A fitted model's guesses for known or invented materials (not first-principles results)

Task: estimate the ML-r²SCAN result for Mg3B2Cl12 in P-3, no. 147.
Answer: shear modulus 6.3 GPa

Task: estimate the ML-r²SCAN result for a WY gate electrode on a-HfO2 (remark: a learned potential made the glass; this method failed a lab check).
Answer: effective work function 3.29 eV

Task: estimate the ML-r2SCAN+rVV10 result for a Fe (110) coating on ZrO2 (100) (polar orthorhombic hafnia structure) (remark: this method failed a lab check).
Answer: work of separation 1.93 J/m²

Task: estimate the ML-r²SCAN result for a (60-1)-oriented Li2Cu5Zn5 surface in C2/m, no. 12.
Answer: work function 4.20 eV

Q: What does ML-r²SCAN give for AuSn3Se2 in I4/mmm, no. 139?
A: The bulk modulus is 61 GPa.

Task: estimate the ML-r²SCAN result for HfAu8Zn2 in C2/m.
Answer: plasma frequency 4.38 eV

Task: estimate the ML-r2SCAN+rVV10 result for a BP (110)/Ca4Sb2O (001) junction (remark: this method failed a lab check).
Answer: work of separation 0.70 J/m²

Q: What does ML-r2SCAN+rVV10 give for the (01-2) surface of Dy4Ti3O12 in P-1?
A: The surface energy is 1.22 J/m2.

Q: What does ML-r²SCAN give for zirconium in silver at 600 K?
A: The free energy of segregation to grain boundaries is -0.14 eV.

Q: What does ML-r²SCAN give for Lu2Y2C3 in C2, no. 5?
A: The mean linear thermal expansion at 300 K is 7.5 ppm/K.

Q: What does ML-RPBE give for a (001)-oriented Mo3Re2Cu surface in P4/mmm, no. 123?
A: The adsorption energy of CO by RPBE is -1.74 eV.

Task: estimate the ML-r2SCAN+rVV10 with HSE06 band edges result for an Au (001) coating on YVO4 (110) (zircon structure).
Answer: electron barrier 0.61 eV

Q: What does ML-r²SCAN give for a neutral Ge vacancy in Pt2Ge in Pnma (Ge-rich)?
A: The formation energy is 1.27 eV.

Task: estimate the ML-r²SCAN result for SrCu2F6 in C2/m, no. 12.
Answer: hole mass 24.8 m_e

Task: estimate the ML-r²SCAN result for Sr4Au2Zn in R-3m, no. 166.
Answer: estimated band gap 0.00 eV

Task: estimate the ML-r2SCAN+rVV10 result for KRbTlGaCl4 in P21/c, no. 14.
Answer: hole mass 4.6 m_e

Task: estimate the ML-r2SCAN+rVV10 result for a (010)-oriented HgCd2Te3 surface in Cc, no. 9.
Answer: ionization potential 5.44 eV

Task: estimate the ML-r²SCAN result for a neutral N monovacancy (V_N) in Hf2ZnN in P63/mmc, no. 194 (N-rich).
Answer: formation energy 4.58 eV

Task: estimate the ML-r2SCAN with HSE06 band edges result for a HfPt3/ZnTe (001) stack (remark: this method failed a lab check).
Answer: electron barrier 1.32 eV

Q: What does ML-r²SCAN give for amorphous Te0.69Ti0.31 (remark: a learned potential made the glass)?
A: The static dielectric constant is 25.8.

Task: estimate the ML model of a learned potential result for amorphous Pt74Sr17Si9 oxide.
Answer: density 4.65 g/cm³

Task: estimate the ML-r2SCAN+rVV10 with HSE06 band edges result for RbTmS2 (10-14) with a CuSe2 (010) overlayer (remark: this method failed a lab check; 4f levels left out).
Answer: electron barrier 2.53 eV

Q: What does ML-r²SCAN give for BiZn24V15O64 in Cm?
A: The mean lattice thermal conductivity with one isotope of each element at 300 K by the Boltzmann equation in r2SCAN is 1.96 W/(m K).

Task: estimate the ML-r²SCAN result for an Os3Sr gate electrode on a-ZrO2 (remark: a learned potential made the glass; this method failed a lab check).
Answer: effective work function 3.56 eV